Surrogate-model predictions

When the Si–Mn complex (SiO–MnAl) in alpha-aluminum oxide is calculated with ML-HSE06, the binding energy of the complex (neutral defects, positive means attraction) is 2.08 eV.